Predictions of a model fitted to DFT for known or invented materials (not calculations).

With ML-r2SCAN+rVV10 with HSE06 band edges, we obtain for rhombohedral Bi(0001)/monoclinic CuNbO3(110) (remark: this method failed a lab check) an electron barrier of 0.22 eV.
Calculations on bcc Mo(100)/rhombohedral BiAlO3(11-20) with ML-r2SCAN+rVV10 with HSE06 band edges (remark: this method failed a lab check) yield an electron barrier of 0.96 eV.
With ML-r2SCAN+rVV10 with HSE06 band edges, we obtain for rock-salt GdSb(100)/rhombohedral MoS2(0001) (remark: this method failed a lab check; 4f levels left out) an electron barrier of 0.30 eV.
With ML-r2SCAN+rVV10 with HSE06 band edges, we obtain for hexagonal Ti5Si3(10-10)/rhombohedral Ca2Pt3O8(0001) (remark: this method failed a lab check) an electron barrier of 1.02 eV.
Calculations on P63/mmc Tl(0001) on I4/mmm Ca4Bi2O(001) with ML-r2SCAN+rVV10 with HSE06 band edges (remark: this method failed a lab check) yield an electron barrier of 0.70 eV.
Calculations on tetragonal TaP(001)/orthorhombic MoO3(100) with ML-r2SCAN+rVV10 with HSE06 band edges (remark: this method failed a lab check) yield an electron barrier of 0.19 eV.
With ML-r2SCAN+rVV10 with HSE06 band edges, we obtain for orthorhombic W2C(111)/cubic NaCl(100) (remark: this method failed a lab check) an electron barrier of 1.74 eV.
Calculations on fcc Au(110)/orthorhombic Si2CN4(100) with ML-r2SCAN+rVV10 with HSE06 band edges (remark: this method failed a lab check) yield an electron barrier of 3.79 eV.